These notes report only estimates from a machine-learned model of what the named methods would give, not calculations or measurements. Some random noise has been added.

Modelling the Te-Zr pair (Te_S–Zr_i) in tungstenite (WS2) (P63/mmc, #194) with ML-HSE06, one finds that the binding energy Eb (positive if bound) for neutral pair from neutral constituents is -0.1 eV.
The binding energy (positive if they attract) (between neutral defects) obtained with ML-HSE06 for Br on Te's site next to interstitial C in ZnTe (F-43m) is 1.5 eV.
The ML-HSE06 number for the binding energy (energy released on pairing) for neutral defects of a Cu$_{Si}$-W$_{i}$ pair in zinc blende SiGe (ordered arrangement of the alloy atoms) is about 1.92 eV.
Next is Au on Ge's site next to interstitial Nb in alpha-quartz GeO2 (P3121), where ML-HSE06 puts the complex binding energy (positive if bound) for neutral defects at about 7.4 eV.
With the ML-r²SCAN functional, the bulk-to-interface segregation energy for a single ruthenium interstitial in the interfacial region of silver/germanium (100) (remark: an idealized interface) works out to about -1.9 eV.
For the interfacial dopant segregation energy for interstitial iron where yttrium antimonide meets silicon (100) (remark: an idealized interface), the ML-r²SCAN value is -1.7 eV.
The ML-HSE06 result for the attachment energy (one extra neutral interstitial joining a neutral cluster, positive if bound) of diamond cubic Si (Fd-3m) containing an interstitial vanadium atom attached to a cluster of one S substituted next to a vacancy is 2.8 eV.
Next is the gold (111)/Nb-terminated niobium diboride (0001) stack with 7.0 fluorine atoms per square nanometre between the layers (remark: not checked against measurements), where ML-r²SCAN puts the relaxed work of separation at 1.3 J/m^2.
Question: For the Pd interstitial complexed with a substitutional Ba impurity at the Si site in zinc-blende SiGe (an ordered alloy), what is the binding energy (positive if they attract) (between neutral defects) in ML-HSE06? Answer: 2.36 eV.
For interstitial Li next to interstitial Pt in diamond cubic Si (Fd-3m), the binding energy Eb (neutral defects, > 0 is attractive) at the ML-HSE06 level of theory is 0.8 eV.
Going by ML-r²SCAN, the dopant segregation energy (best interface site relative to the semiconductor interior, negative if the interface is preferred) for the Hf2Au/germanium (110) interface with tellurium on a host lattice site (remark: an idealized interface) should be -2.7 eV.
Density functional theory with ML-HSE06 puts the association energy (neutral pair from neutral constituents, energy cost of separating the pair) for a vacancy–lithium defect pair (V_Ga–Li_Ga) in zinc blende GaSb at 0.76 eV.
The short answer is that the ML-HSE06 E_bind for neutral pair from neutral constituents (positive means attraction) for the Fe_Zr-Znᵢ associate in O₄SiZr (I4₁/amd) is 6.6 eV.
ML-r²SCAN+rVV10 work of separation for the interface between tantalum (110) and Sr-terminated strontium hafnate (101) containing boron at 12.1 atoms per nm² (remark: this method failed a lab check: a work of adhesion's change between two substrates): about 1.8 J/m^2.
